Machine-learning estimates, not calculations

hexagonal Mg (0001) on hexagonal HfB2 (0001) was studied in ML-estimated r2SCAN+rVV10, where its work of separation equals 4 J/m².
tetragonal TiAl (110) on hexagonal TaS2 (0001) was studied in ML-estimated r2SCAN+rVV10, where its work of separation equals 2.1 J/m².
Within ML-estimated r2SCAN+rVV10, cubic Ca (110) on chalcopyrite MgGeP2 (110) (remark: this method failed a lab check: work of separation) is found to have a work of separation of 2.2 J/m².
cubic GaN (100) on tetragonal PbTiO3 (100) was studied in ML-estimated r2SCAN+rVV10, where its work of separation equals 1.9 J/m².
Within ML-estimated r2SCAN+rVV10, Cmcm YSi(111) on P-62m Pt2Ge(10-10) is found to have a work of separation of 3.2 J/m².
P6/mmm ScB2(10-11) on Fd-3m ScNi2(100) was studied in ML-estimated r2SCAN+rVV10, where its work of separation equals 3.5 J/m².
the LiCl (001)/CuZn (110) interface was studied in ML-estimated r2SCAN+rVV10 (remark: this method failed a lab check: a work of adhesion's change between two substrates), where its work of separation equals 0.3 J/m².
hexagonal Ti (0001) on hexagonal SrPd5 (11-21) was studied in ML-estimated r2SCAN+rVV10, where its work of separation equals 4.5 J/m².
β′-NbRu (111) on L12 ThRh3 (100) was studied in ML-estimated r2SCAN+rVV10, where its work of separation equals 5.5 J/m².
Pm-3m BaMoO3(100) on F-43m InP(110) was studied in ML-estimated r2SCAN+rVV10 (remark: this method failed a lab check: work of separation), where its work of separation equals 1.1 J/m².
Within ML-estimated r2SCAN+rVV10, fcc Rh (110) on cubic CaTe (100) (remark: this method failed a lab check: work of separation) is found to have a work of separation of 1.7 J/m².
orthorhombic FeAl6 (111) on tetragonal InBi (001) was studied in ML-estimated r2SCAN+rVV10, where its work of separation equals 0.9 J/m².
P4/mmm CoPt(001) on R-3c InF3(10-14) was studied in ML-estimated r2SCAN+rVV10 (remark: this method failed a lab check: work of separation), where its work of separation equals 1.6 J/m².
Within ML-estimated r2SCAN+rVV10, cubic AlAs (100) on tetragonal LaOBr (001) is found to have a work of separation of 0.5 J/m².
Within ML-estimated r2SCAN+rVV10, the baddeleyite-type HfO2 (111)/K (110) interface (remark: this method failed a lab check: a work of adhesion's change between two substrates) is found to have a work of separation of 0.6 J/m².
Within ML-estimated r2SCAN+rVV10, cubic ScPt3 (100) on rhombohedral CaCN2 (01-12) (remark: this method failed a lab check: work of separation) is found to have a work of separation of 1 J/m².
Pm-3m VTc(100) on I4/mmm WSi2(001) was studied in ML-estimated r2SCAN+rVV10, where its work of separation equals 5 J/m².
tetragonal ZrO2 (001) on α-NdB3O6 (10-1) was studied in ML-estimated r2SCAN+rVV10, where its work of separation equals 1.3 J/m².
Within ML-estimated r2SCAN+rVV10, Pd(001) on Li2CO3(001) (zabuyelite structure) (remark: this method failed a lab check: a work of adhesion's change between two substrates) is found to have a work of separation of 0.6 J/m².
Within ML-estimated r2SCAN+rVV10, AuCu3-type TmIn3 (110) on orthorhombic Te2SO7 (010) (remark: this method failed a lab check: work of separation) is found to have a work of separation of 1.2 J/m².
Within ML-estimated r2SCAN+rVV10, cubic Co2MnSi (211) on tetragonal FeNi (001) is found to have a work of separation of 4.4 J/m².
Within ML-estimated r2SCAN+rVV10, D0a TaNi3 (010) on cubic LaH2 (110) is found to have a work of separation of 2.6 J/m².
hexagonal LaCu2 (0001) on C40 NbGe2 (0001) was studied in ML-estimated r2SCAN+rVV10, where its work of separation equals 3 J/m².
Fm-3m NdSb(100) on Pm-3m ScPt(110) was studied in ML-estimated r2SCAN+rVV10, where its work of separation equals 1.5 J/m².